Crystal, Space group, Case, Theory, Remark, Result
MnRu4Ga3(112) slab, Pmmm, -, ML-r²SCAN, -, work function 4.72 eV
HfTaGaSi2, C2/m, -, ML-r²SCAN, -, bulk modulus 156 GPa
Li7NbO6, P1, -, ML-r2SCAN+rVV10, -, mean lattice thermal conductivity with one isotope of each element at 300 K by the Boltzmann equation in r2SCAN 3.4 W/(m K)
amorphous La0.46Si0.29Ta0.25O1.9, -, -, ML-r²SCAN, a learned potential made the glass, formation energy -3.34 eV/atom
BaCaHf2O6(100) slab, I4mm, from the bulk band edges, ML-r²SCAN, -, ionization potential 6.16 eV
La5AgGa4, P4/mmm, -, ML-r²SCAN, -, plasma frequency 2.97 eV
Mn2TiGeO6, Pna2_1, -, ML-r2SCAN+U, -, bulk modulus 157 GPa
Mn(VO)2(LaO4)2, P21/c, -, ML-HSE, -, predicted band gap 3.52 eV
SrBi2O4, C2/m, substitutional Ni on the Bi site, ML-r2SCAN+rVV10 with HSE06 band edges, further charges may be stable, transition level above valence band (0/-1) 2.03 eV
amorphous Si0.62B0.28Sr0.1O1.76, -, -, ML-r2SCAN+rVV10, a learned potential made the glass, density 2.41 g/cm³
NbRhSn, F-43m, -, ML-HSE, -, predicted band gap 1.09 eV
NiAlSi(110) slab, Ima2, -, ML-r²SCAN, -, surface energy 1.44 J/m²
Al17Fe14CuRh2, Pm, -, ML-r²SCAN, -, predicted band gap 0.00 eV
Nd2Tb4O8(O2), P2_1/c, -, ML-r²SCAN, without LO-TO splitting, top optical phonon 741 cm⁻¹
Sr2Sc4Ga2Si4O19, P2_1/c, "native Si interstitial, in the growth regime where the defect forms most readily", ML-r2SCAN with HSE06 band edges, further charges may be stable, formation energy with Fermi level in mid gap 3.89 eV
Sr2ZnN2, I4/mmm, substitutional C on the N site, ML-HSE, further charges may be stable, transition level above valence band (0/-1) 1.04 eV
CaMg2Cu2Ag4S6, C2/m, -, ML-r2SCAN+U, -, energy of formation -0.83 eV per atom
amorphous Mo0.75N0.15W0.1, -, -, ML-r²SCAN, a learned potential made the glass, density 10.55 g/cm³
interface of β-(Al0.75Ga0.25)2O3 with β-(Al0.625Ga0.375)2O3 (substrate: β-Al0.5Ga1.5O3(001)), -, -, an ML model of a dielectric-dependent hybrid + SOC, this method failed a lab check, electron barrier from the first layer into the second -0.18 eV
amorphous Sn59Ta32Zr9 oxide, -, -, ML-r²SCAN, a learned potential made the glass, static dielectric constant 16.3
Cmcm YGe(010) on I4/mmm TiGa3(001), -, -, ML-r2SCAN+rVV10, this method failed a lab check, work of separation 2.23 J/m²
film of RhBi on ZnS(110), -, -, ML-r²SCAN, -, interface energy 0.83 J/m²
Fe0.65B0.26Co0.09 glass, -, -, ML-r²SCAN, a learned potential made the glass; the modulus is about 15% above a fully relaxed glass's, Young's modulus 193 GPa
PtGa, P2_13, "neutral vacancy on the Ga sublattice, Ga-rich", ML-r²SCAN, -, defect formation energy 1.83 eV